Estimated by a model fitted to DFT

Formula; Theory; Interface separation energy [J m-2]
VB2(10-12) [P6/mmm]/MgB2(10-11) [P6/mmm] interface; surrogate r²SCAN+rVV10; 3.3
PtGe(001) [Pnma]/HfN(100) [Fm-3m] interface; surrogate r²SCAN+rVV10; 2.1